Q: What does ML-r2SCAN give for PaPt5Si [P4/mmm, no. 123]?
A: The predicted band-gap energy is 0.00 eV.

Task: estimate the ML-r2SCAN result for Li12Mo5O17 [P-1, no. 2] (remark: without LO-TO splitting).
Answer: highest optical phonon frequency at Γ 777 cm^-1

Q: What does ML-r2SCAN give for a neutral missing nitrogen atom (V_N) in Nb2Hf2N3 [C2/m, no. 12] (N-rich)?
A: The formation enthalpy is 3.25 eV.

Q: What does ML-r2SCAN give for amorphous Fe38Co26B20Ta16 (remark: a learned potential made the glass)?
A: The mass density (ρ) is 10.03 g/cm3.

Task: estimate the ML-r2SCAN result for Rh3PtB2 [Pm].
Answer: bulk modulus 247 GPa

Task: estimate the ML-HSE06 result for amorphous gallium-antimony-tellurium-selenium (9 at.% Ga, 8 at.% Sb, 29 at.% Te and 54 at.% Se) (remark: a learned potential made the glass).
Answer: predicted electronic gap not counting tail states 1.41 eV

Q: What does ML-HSE06 give for Cs2SrCaNb2S8 [P-1]?
A: The predicted band-gap energy is 3.12 eV.

Task: estimate the ML-r²SCAN with HSE06 band edges result for a rhodium-for-strontium substitution (Rh_Sr) in NZP-type SrZr4(PO4)6 (remark: further charges may be stable).
Answer: acceptor level (0/-) above Ev 4.19 eV

Task: estimate the ML-r²SCAN+rVV10 result for Ag2SnSbTe4 [P2/m, no. 10].
Answer: Drude plasma energy ħΩ_p 3.87 eV

Task: estimate the ML-r2SCAN result for a crystalline Nb3YOs4/amorphous ZrO2 gate stack (remark: a learned potential made the glass).
Answer: unrelaxed interfacial separation energy per unit area 3.78 J/m2

Task: estimate the ML model of a dielectric-dependent hybrid with spin–orbit coupling result for the junction between KxNa1−xNbO3 (x = 0.5) and LaAlxSc1−xO3 (x = 0.25), (001) orientation, at the in-plane lattice constant of BiLuO3 (remark: this method failed a lab check).
Answer: valence band offset of K0.5Na0.5NbO3 with respect to LaAl0.25Sc0.75O3 0.34 eV

Task: estimate the ML-r²SCAN+rVV10 with HSE06 band edges result for Co(0001) on V2O5(001) (shcherbinaite structure).
Answer: n-SBH 0.46 eV